Surrogate-model predictions for materials that may not exist (not simulated directly)

Na3BiSc2Se6 [C2/m]
functional: ML-HSE06
predicted E$_{gap}$: 2.71 eV

WOs$_{6}$Ir [Pmm2]
functional: ML-HSE06
predicted E$_{gap}$: 0.00 eV